Formula & Space group & System & Functional & Remark & Result \\
\hline
CaCu2As2 & I4/mmm, No. 139 & - & ML-r2SCAN & - & plasma frequency 4.11 eV \\
glassy SiMgTiTaOx (Si:Mg:Ti:Ta = 64:20:8:8) & - & - & ML-r2SCAN & a learned potential made the glass & estimated electronic band gap taking tail states into account 3.29 eV \\
Zr3TiMo8O32 & C2, No. 5 & - & ML-r2SCAN & - & estimated VBM–CBM gap 3.03 eV \\
crystalline Mo3NiN4 gate electrode on amorphous Al2O3 & - & - & ML-r2SCAN & a learned potential made the glass; this method failed a lab check & EWF 3.92 eV \\
AgTaSb2O6(Sb2O7) & P212121 & - & ML-r2SCAN & - & shear modulus μ 69 GPa \\
BaMo6O12 & R-3 & (10-14) surface & ML-r2SCAN & - & IP 4.85 eV \\
Cs3Ga2SiAsTe5 & P-1, No. 2 & - & ML-r2SCAN+rVV10 & - & ΔHf -0.75 eV per atom \\
Sr2Pt3Ni2 & C2/m, No. 12 & - & ML-r2SCAN & - & K0 100 GPa \\
amorphous Si69Zr31 oxide & - & - & ML-r2SCAN+rVV10 & a learned potential made the glass & formation energy per atom -3.15 eV per atom \\
ThCr2Si2-type LaNi2As2 (103) & - & - & ML-RPBE & - & hydrogen adsorption energy calculated with the RPBE functional 0.38 eV \\
CuCrTiS4 (101) & Pnma, No. 62 & from the bulk band edges & ML-r2SCAN & - & IP 5.39 eV \\
hexagonal BaAgSb(0001) with a 4H SiC(0001)A overlayer, lattice match 2 & - & - & ML-r2SCAN+rVV10 with HSE06 band edges & - & VBO (SiC − BaAgSb) -1.94 eV \\
amorphous Mg0.6Al0.4O1.2 on monolayer WS2 & - & - & ML-r2SCAN with hybrid band edges & a learned potential made the glass; this method failed a lab check & CBO (Mg0.6Al0.4O1.2 − WS2) 2.58 eV \\
Sr2Ca3Si2N6 (021) & C2/m, No. 12 & - & ML-r2SCAN & - & IP 2.29 eV \\
Sc2Cu2O5 & C2/m, No. 12 & temperature: 300 K & ML-r2SCAN & - & κL (isotopically pure) 5.8 W/(m K) \\
Cs2Si2Te3S2 & Pnnn, No. 48 & Vac_{Te} migration, ion charge: 1, path: the easiest & ML-HSE06 on a learned potential's paths & - & migration barrier 0.66 eV \\